Calculated results with some random noise added

monoclinic HfO2, F interstitial and substitutional Zr on the Hf site side by side by approximate HSE06 (remark: the host may rearrange around Zr_Hf–F_i(0); Zr_Hf–F_i can rearrange into a lower defect) -> thermodynamic 0/-1 level above the valence band 1.4 eV